Surrogate-model predictions

Q: What does estimated r²SCAN+rVV10 give for FeB-type TiB (001)/half-Heusler NbFeSb (110) (remark: this method failed a lab check: work of separation)?
A: The work of separation (WoS) is 3.5 J m⁻².

Task: estimate the estimated r²SCAN+rVV10 result for tetragonal PaAs2 (001)/orthorhombic SrBi2Ta2O9 (100) (remark: this method failed a lab check: work of separation).
Answer: work of separation (WoS) 2.3 J m⁻²

Q: What does estimated r²SCAN+rVV10 give for Pm-3m RuAl(100) on Pnma CoB(110)?
A: The work of separation (WoS) is 5.7 J m⁻².

Task: estimate the estimated r²SCAN+rVV10 result for cubic TaC (100)/rutile-type IrO2 (110).
Answer: work of separation (WoS) 2.9 J m⁻²

Q: What does estimated r²SCAN+rVV10 give for orthorhombic Si2CN4 (100)/cubic Rb2Se (111)?
A: The work of separation (WoS) is 0.3 J m⁻².

Q: What does estimated r²SCAN+rVV10 give for body-centered cubic K (100)/tetragonal Nb5Te4 (110)?
A: The work of separation (WoS) is 0.5 J m⁻².

Q: What does estimated r²SCAN+rVV10 give for CrSi2-type TaGe2 (0001)/hexagonal BaAgP (0001) (remark: this method failed a lab check: work of separation)?
A: The work of separation (WoS) is 0.9 J m⁻².

Task: estimate the estimated r²SCAN+rVV10 result for I4/mcm Mo5Si3(101) on Fd-3m ZrW2(111).
Answer: work of separation (WoS) 5.5 J m⁻²

Q: What does estimated r²SCAN+rVV10 give for cubic NbC (100)/cubic SiC2N4 (100) (remark: this method failed a lab check: work of separation)?
A: The work of separation (WoS) is 1.1 J m⁻².

Q: What does estimated r²SCAN+rVV10 give for Pb(111) on Sr-ended SrMoO3(001) (cubic perovskite structure) (remark: this method has passed no lab check, and failed one on pairs that react)?
A: The interfacial cleavage energy is 0.7 J m⁻².

Task: estimate the estimated r²SCAN+rVV10 result for inverse perovskite Ti3InN (111)/cubic SrMg (111).
Answer: work of separation (WoS) 2 J m⁻²

Q: What does estimated r²SCAN+rVV10 give for rhombohedral RbTmS2 (0001)/orthorhombic Rb2S5 (001)?
A: The work of separation (WoS) is 0.4 J m⁻².

Q: What does estimated r²SCAN+rVV10 give for I4/mcm CoSn2(100) on Pm-3m TbMg(110)?
A: The work of separation (WoS) is 2 J m⁻².

Task: estimate the estimated r²SCAN+rVV10 result for D88 Ti5Si3 (0001)/hexagonal Nd2O3 (0001) (remark: this method failed a lab check: work of separation).
Answer: work of separation (WoS) 1.9 J m⁻²

Task: estimate the estimated r²SCAN+rVV10 result for orthorhombic YGe3 (010)/perovskite KTaO3 (110) (remark: this method failed a lab check: work of separation).
Answer: work of separation (WoS) 1.7 J m⁻²

Q: What does estimated r²SCAN+rVV10 give for tetragonal MoO2 (100)/cubic ScAl3 (100)?
A: The work of separation (WoS) is 2.5 J m⁻².

Q: What does estimated r²SCAN+rVV10 give for I4/mcm W5Si3(100) on P63/mmc TiSe(10-10)?
A: The work of separation (WoS) is 1.5 J m⁻².

Q: What does estimated r²SCAN+rVV10 give for Pnma PdSi(101) on I222 Ag2BaSnS4(010) (remark: this method failed a lab check: work of separation)?
A: The work of separation (WoS) is 0.9 J m⁻².

Q: What does estimated r²SCAN+rVV10 give for Cmcm YGe3(010) on Pnma Ni2Si(001)?
A: The work of separation (WoS) is 3.5 J m⁻².

Task: estimate the estimated r²SCAN+rVV10 result for Fm-3m LaS(100) on Pm-3m BaSnO3(100) (remark: this method failed a lab check: work of separation).
Answer: work of separation (WoS) 2.7 J m⁻²

Q: What does estimated r²SCAN+rVV10 give for tetragonal HfSiS (001)/monoclinic Cu6Sn5 (001)?
A: The work of separation (WoS) is 0.8 J m⁻².

Q: What does estimated r²SCAN+rVV10 give for trigonal Li2CeP2 (0001)/orthorhombic K2PtS2 (011)?
A: The work of separation (WoS) is 0.5 J m⁻².

Q: What does estimated r²SCAN+rVV10 give for cubic YPt3 (111)/orthorhombic Ag3Sn (001)?
A: The work of separation (WoS) is 2.6 J m⁻².

Task: estimate the estimated r²SCAN+rVV10 result for P63/mmc Hf(0001) on R-3c IrF3(0001) (remark: this method failed a lab check: work of separation).
Answer: work of separation (WoS) 5.8 J m⁻²